Note: every value here is a machine-learned estimate of the named method's result; none was calculated or measured. Some random noise has been added.

System: the Ir(111)-on-KCl(001) interface carrying 9.3 S atoms per square nanometre (remark: this method failed a lab check: a work of adhesion's change between two substrates); functional: estimated r2SCAN+rVV10; work of separation: 0.18 J m⁻².
In the case of the Hf(0001)/CoSi(001) interface with F at a dose of 3.1e14 cm^-2 (remark: this method has passed no lab check, and failed one on pairs that react), the relaxed interfacial work of separation from estimated r2SCAN+rVV10 is 3.3 J m⁻².
This section concerns IrO2(100) coated with Au(001), with an amount of F equivalent to 1/2 ML at the boundary (remark: not checked against measurements), whose relaxed work of separation (impurity left on the energetically preferred surface) in estimated r²SCAN is 1.2 J m⁻².
Question: For Cd(0001) on B-terminated HfB2(0001) with Mn impurities at 1.4e15 cm⁻² trapped beneath the film (remark: not checked against measurements), what is the relaxed film-substrate work of separation in estimated r²SCAN? Answer: 2.3 J m⁻².
For MgF2(110) covered first with Zr at an areal density of 7.6 nm^-2 and then with Cu(001) (remark: not checked against measurements), we find the estimated r²SCAN work of adhesion (energy per area to part the interface into relaxed surfaces, leaving the impurity where the energy is lower) to be 1.1 J m⁻².
In the estimated r2SCAN+rVV10 description of Pd(111) deposited over F at an areal density of 14.4 nm^-2 on RuO2(100) (remark: this method has passed no lab check, and failed one on pairs that react), the relaxed film-substrate work of separation is about 1.9 J m⁻².
